# Neural-network predictions for known or invented materials (not calculations)

Q: What does ML-r2SCAN+rVV10 with HSE06 band edges give for a cubic LaNi2 (111)/tetragonal CuPN2 (100) stack (remark: this method failed a lab check)?
A: The electron Schottky barrier is 2.11 eV.